Surrogate-model predictions

At the estimated r2SCAN+rVV10 level, Rh(110) deposited on HfSi(001) shows a work of separation (WoS) of 4.79 J m-2.
According to estimated r2SCAN+rVV10, I4/mmm Pa(110) on Pm-3m ThRh3(100) has a work of separation (WoS) of 6.42 J m-2.
At the estimated r2SCAN+rVV10 level, Nb3S4(10-10) deposited on NiTiO3(10-11) (remark: this method failed a lab check: work of separation) shows a work of separation (WoS) of 1.35 J m-2.
At the estimated r2SCAN+rVV10 level, the Rh(111)/Al2SiO5(101) (andalusite type) interface (remark: this method failed a lab check: a work of adhesion's change between two substrates) shows an interfacial cleavage energy of 1 J m-2.
According to estimated r2SCAN+rVV10, Pm-3m TaIr3(100) on I-4 Cu2ZnSnS4(100) (remark: this method failed a lab check: work of separation) has a work of separation (WoS) of 3.04 J m-2.
At the estimated r2SCAN+rVV10 level, NdGa2(10-11) deposited on B13C2(01-12) shows a work of separation (WoS) of 3.08 J m-2.
At the estimated r2SCAN+rVV10 level, tetragonal MoO2(101) deposited on RhTe(10-10) shows a work of separation (WoS) of 0.87 J m-2.
At the estimated r2SCAN+rVV10 level, Ge(110) deposited on Mg3NF3(100) shows a work of separation (WoS) of 0.57 J m-2.